Sc$_{4}$Au$_{3}$Al in R$\bar{3}$m | ML-r²SCAN | formation energy -0.76 eV/atom
YZn$_{3}$N$_{3}$ in P6$_{3}$/mmc, Zr$_{\mathrm{Y}}$ defect | ML-r2SCAN with HSE06 band edges (remark: further charges may be stable) | transition level above valence band (0/-1) 2.07 eV
a-HfSiO$_{4}$ covered by Ir$_{3}$Cd, interfacial oxygen 2 nm⁻² | ML-r²SCAN (remark: a learned potential made the glass) | unrelaxed work of separation 1.20 J/m²
Y(BrO$_{3}$)$_{3}$ (10$\bar{1}$0) surface in P6$_{3}$, from the bulk band edges | ML-r²SCAN | ionization potential 8.62 eV
a-SiO$_{2}$/a-HfO$_{2}$ (oxide layer: 75% Eu + 25% Sr) | ML-r²SCAN (remark: a learned potential made the glass; this method failed a lab check; the HfO2 is largely crystalline) | threshold shift -0.622 V
CaV$_{5}$FeSi$_{4}$ in P4/nmm | ML-r2SCAN+rVV10 | shear modulus 67 GPa
Ag2CrTeO6 in R3m, rhombohedral | ML-r2SCAN+U+rVV10 | estimated band gap 0.41 eV
Ta$_{5}$Sb$_{4}$–CdS(0001) interface | ML-r²SCAN | interface energy 0.46 J/m²
Ca$_{2}$Cu$_{3}$P$_{20}$O$_{55}$ (2$\bar{1}$$\bar{1}$1) surface in P3, from the bulk band edges | ML-HSE06 | ionization potential 9.49 eV
PdCoO$_{2}$–H-terminated diamond(100) interface | ML-r²SCAN | interface energy -0.01 J/m²
LaRu2 on BP(110) | ML-r²SCAN | interface energy -0.33 J/m²
La$_{4}$BiTe$_{3}$ in R$\bar{3}$m | ML-GGA-PBEsol | formation energy -1.48 eV/atom
Sr$_{6}$Fe$_{16}$CoPt in R$\bar{3}$m | ML-r²SCAN | plasma frequency 2.30 eV
I4/m Ga2Te5(101) on Fm-3m ScSb(100) | ML-r2SCAN+rVV10 (remark: this method failed a lab check) | work of separation 0.59 J/m²
a-HfSiO$_{4}$ covered by MoTa, interfacial oxygen 4.5 nm⁻² | ML-r²SCAN (remark: a learned potential made the glass) | unrelaxed work of separation 1.75 J/m²
In$_{2}$Mo$_{3}$Si in P6$_{3}$/mmc | ML-r²SCAN | formation energy 0.02 eV/atom
Ra3CaTa2O9 in P-3m1 | ML-HSE06 | electronic permittivity 4.04
sodium selenide (Na$_{2}$Se) in Fm$\bar{3}$m, N$_{\mathrm{Se}}$ defect | ML-HSE06 (remark: further charges may be stable) | transition level above valence band (0/-1) 2.46 eV
W3TeS5 in P321 | ML-r2SCAN+rVV10 | electron effective mass 0.67 m_e
MgTi2O4 in Fd-3m | ML-r²SCAN | bulk modulus 176 GPa
amorphous Zr oxynitride with 77% N | ML-r2SCAN+rVV10 (remark: a learned potential made the glass) | Young's modulus 155 GPa
Y$_{3}$PN$_{5}$ (1 1 0) surface in I4/mcm | ML-r²SCAN | surface energy 1.36 J/m2
glassy Al$_{25.3}$Si$_{8.2}$Sc$_{7.4}$O$_{46.7}$N$_{12.4}$ | an ML model of a learned potential | density 3.04 g/cm³
TbCr3In9 in C2/m | ML-r²SCAN | formation energy -0.10 eV/atom